# Output of a DFT surrogate for known or invented materials

With ML-r2SCAN, we obtain for the (31-1) ScFeMoO6 surface [Cc] a surface energy of 0.83 J/m2.
Calculations on a neutral Al monovacancy in Fe4Al3Ge [I4/mmm] (Al-rich regime) with ML-r2SCAN yield a defect formation enthalpy ΔHf of 1.63 eV.
With ML-HSE06 + SOC, we obtain for the HgxZn1−xS (x = 0.5625)–AlxGa1−xAs (x = 0.25) heterointerface, pseudomorphic on GaAs(110) (remark: this method failed a lab check) a CBO (second layer − the first layer) of 1.05 eV.
Calculations on amorphous Zr38Pb36Ga26 oxide with ML-r2SCAN+rVV10 (remark: a learned potential made the glass) yield a per-atom formation energy of -2.53 eV/atom.
With ML-r2SCAN, we obtain for a-Al2O3 with a crystalline Mo3NbC4 overlayer (remark: a learned potential made the glass; this method failed a lab check) an effective metal work function of 4.18 eV.
With ML-r2SCAN+rVV10, we obtain for amorphous Ge21Ag18Te61 (remark: a learned potential made the glass) a per-atom formation energy of 0.05 eV/atom.
Calculations on monolayer WSSe (S side down) on In(001) with ML-r2SCAN+rVV10 yield an unrelaxed work of adhesion of 0.39 J/m2.
Calculations on aluminum containing dissolved iodine at 400 kelvin with ML-r2SCAN yield a GB segregation free energy of -1.81 eV.